ML estimates for possibly hypothetical materials (not simulated directly)

Crystal & Symmetry & Theory & low-frequency dielectric constant \\
\hline
Al2Te5 & R-3c & ML-r2SCAN and r2SCAN+rVV10 & 22 \\
BaBi4Se7 & P-1 & ML-HSEsol & 53 \\
tetragonal spinel zinc manganite & - & ML-r2SCAN & 12 \\
Ba2BiScO6 & Fm-3m & ML-r2SCANh & 25 \\
GaInSe3 & Cc & ML-r2SCAN and r2SCAN+rVV10 & 11 \\
Cu3CoF8 & P1 & ML-PBEsol+U & 6.4 \\
CsRb3I4O16 & Amm2 & ML-r2SCAN & 6.1 \\
CoGaO3 & R3c & ML-r2SCAN+U and PBEsol+U & 14 \\
Y2NbPPtO10 & P-1 & ML-HSE06 & 15 \\
Rb2ZnSiTe2Se2 & Fmm2 & ML-r2SCANh & 8 \\
Mn2ZnPdF10 & P2_1 & ML-r2SCAN+U and HSE06 & 7 \\
Hg3BeS4 & I-42m & ML-B3LYP & 18 \\
SrCr3SnBiO9 & P-1 & ML-r2SCAN+U and HSE06 & 20 \\
NiCo(TeO3)2 & C2 & ML-r2SCAN+U and PBEsol+U & 11 \\
BiSb3F20 & P21/m & ML-r2SCAN & 5.5 \\
La2ScTaO7 & Cm & ML-r2SCAN & 31 \\
Mg3CaSe4 & I-42m & ML-r2SCAN & 7 \\
ordered Ba0.5Ca0.5O & Pnma & ML-r2SCAN, with HSE06's ε∞ & 18 \\
KV3SnO10 & P31m & ML-r2SCAN, with HSE06's ε∞ & 11 \\
Cu2ZnGeTe3S & P2_1 & ML-r2SCAN and r2SCAN+rVV10 & 15 \\
Dy2OS2 & P21/c & ML-r2SCAN & 16 \\
Li2GaO3 & Pmmn & ML-r2SCAN+U+rVV10 & 10 \\
BaC2S2Cl6F6 & C2/c & ML-r2SCAN and r2SCAN+rVV10 & 4.7 \\
gallium(III) telluride & I4_1md & ML-r2SCAN and r2SCAN+rVV10 & 9 \\